Estimated by a model fitted to DFT

alpha-quartz SiO2 (P3221), substitutional Ge on the Si sublattice next to Na substituting for Si; ML-estimated HSE06; binding energy (positive if they attract) (Ge_Si(0) + Na_Si(0) → Ge_Si–Na_Si(0)): 0.54 eV
HfO2 (Pca21), F on O's site next to interstitial C; estimated HSE06; binding energy of the complex formed via F_O(-1) + C_i(-2) + 2 e⁻ → F_O–C_i(-5): 1.44 eV
wurtzite GaN, Ag_Ga-Be_Ga complex; ML-estimated HSE06; complex binding energy for total charge -2: -0.03 eV
3C-SiC (F-43m), Al_C-W_C pair; surrogate HSE06; association energy for Al_C(-1) + W_C(+1) → Al_C–W_C(0): 0.73 eV
InGaZnO4 (P2/m), Fe on the In site next to a Mg atom occupying a Ga site, an ordered alloy; estimated HSE06; binding energy (positive if they attract) (Fermi level at the conduction band's bottom): -0.35 eV
wurtzite AlN, Cl on N's site next to Sn on Al's site; ML-HSE06; energy released by the reaction Cl_N(+1) + Sn_Al(-1) → Cl_N–Sn_Al(0): 1.79 eV
zinc-blende InP, complex of sulfur substituting for phosphorus and tungsten in place of one indium atom; ML-predicted HSE06; binding energy (Fermi level at the conduction band's bottom): 0.5 eV
cubic BN, interstitial Ni next to Lu substituting for B; ML-HSE06; energy released by the reaction Lu_B(0) + Ni_i(-1) → Lu_B–Ni_i(-1): 1.16 eV
c-In2O3, complex of Al on the In sublattice and substitutional Br on the O site at nearest-neighbour separation; ML-predicted HSE06; neutral binding energy: 0.45 eV
cubic Sc2O3 (Ia-3), nearest-neighbour pair of a vacancy left by a missing Sc atom and a vacant Sc site; surrogate HSE06; binding energy (positive if they attract) (v_Sc(-3) + v_Sc(-3) → v_Sc–v_Sc(-6)): -1.78 eV
zinc-blende GaAs, iron replacing a gallium atom paired with a Fe_i interstitial; estimated HSE06; pair binding energy at total charge 0: 0.72 eV
β-Ga2O3, nearest-neighbor pair of Sc replacing a Ga atom and N replacing an O atom; estimated HSE06; reaction energy gain for N_O(+2) + Sc_Ga(0) → N_O–Sc_Ga(+2): -0.47 eV